Rough figures, taken from calculations and perturbed at random.

With exchange and correlation described by approximate r2SCAN (VASP, relaxed), the E_seg relative to the bulk for S in a void of the film (site 1, with 2 Ti and 3 Si as neighbours) at a contact of amorphous Ti0.50Si0.50 on Si, sample 11 is -2.40 eV.
For substitutional In on Ge site 3 of plane 5, with 2 Ge and 2 Si nearest neighbors, in sample 10 of an amorphous Ti₀.₅₀(Si,Ge)0.50 contact to Si₀.₅Ge₀.₅, approximate r2SCAN (VASP, unrelaxed, k points: 4, spin orbit: False) gives the change in n-type Schottky barrier height as 0.62 eV.
Note on Ge on Si's site next to S on O's site in alpha-quartz SiO2 (P3221): E_c − ε(+/0) with approximate HSE06 is 6.33 eV.
Evaluating the metastable E_c − ε(2-/3-) for an Y vacancy defect in cubic Y₂O₃ with approximate HSE06 gives 4.50 eV.
With approximate r2SCAN, the migration energy in the (0 0 1) plane for diffusion of Ta-site Zn via Ta vacancies in WC-type TaN (No. 187) is 2.74 eV.
For reference, the approximate HSE06 energy for Ge-site substitution in the second atomic layer of Ge with respect to the main interfacial site for Al_Ge or Al_Si at the Si₀.₅Ge₀.₅/Ge(001) heterointerface (1.55×10¹⁴ per cm²) (remark: the alloy is an ordered stand-in) is about 0.0 eV.
Question: For B in place of Al or In at the interface of In0.5Al0.5As on InP(001) (0.72×10¹⁴ per cm²), what is the change in the band discontinuities ΔE_v and ΔE_c (In₀.₅Al₀.₅As minus InP) in approximate r2SCAN? Answer: about 0.01 eV.
Checked the approximate HSE06 binding energy E_b (positive = bound) for F_O• + F_O• → (F_O–F_O)•• for a defect pair of O-site F and O-site F in α-Al₂O₃ (No. 167) and got about -0.13 eV.
Method: approximate HSE06; property: binding energy E_b (positive = bound) for E_F at midgap; structure: a defect pair of Si-site B and O-site F in sinoite (Si₂N₂O); value: 3.47 eV.
The approximate r2SCAN functional places the E_seg (relative to bulk Si₀.₇₅Ge₀.₂₅) for Be substituting for Ge or Si at the Si/Si₀.₇₅Ge₀.₂₅(001) interface (1.66×10¹⁴ per cm²) (remark: the alloy is an ordered stand-in) at -0.03 eV.
In the approximate r2SCAN description of a defect pair of Hf-site Y and an O vacancy defect in o-HfO₂ (No. 29), the binding energy E_b (positive = bound) for Y_Hf′ + v_O• → (Y_Hf–v_O)× is 0.78 eV.
For an O vacancy defect in tetragonal HfSiO₄ (No. 141), the E_c − ε(2+/0) expected from approximate HSE06 is 4.55 eV.
The short answer is that the approximate r2SCAN (VASP, relaxed) E_seg relative to the bulk for substitutional As on Ge site 4, coordinated by 2 Ti, 2 Ge and 1 Si, in atomic layer 2 of the Si₀.₅Ge₀.₅/amorphous Ti₀.₅₀(Si,Ge)0.50 interface (sample 10) is -0.91 eV.
Approximate PBE0 puts the ε(0/2-) − E_v for a defect pair of Si-site B and a K interstitial defect in low quartz (SiO₂) (remark: the host may rearrange around B_Si–K_i(-2); some electrons of B_Si–K_i(-2) may be the host's own) at 7.64 eV.
Using approximate HSE06, we find that the metastable E_c − ε(2-/3-) for a defect pair of Hf-site Sc and Hf-site Sn in monoclinic HfO₂ (No. 14) is 1.10 eV.
